# Surrogate-model predictions for known or invented materials

| compound | method | remark | ideal work of separation [J/m2] |
|---|---|---|---|
| lead (111) on a molybdenum diboride (10−14) substrate | ML-r²SCAN+rVV10 | this method failed a lab check | 1.63 |
| lead (111) on an O-terminated PtCoO2 (01−11) substrate | ML-r²SCAN+rVV10 | this method failed a lab check | 1.54 |
| titanium (0001) on a lanthanum gallate (010) substrate | ML-r²SCAN+rVV10 | this method failed a lab check | 4.20 |
| gold (001) on a barium oxide (001) substrate | ML-r²SCAN+rVV10 | this method failed a lab check | 0.86 |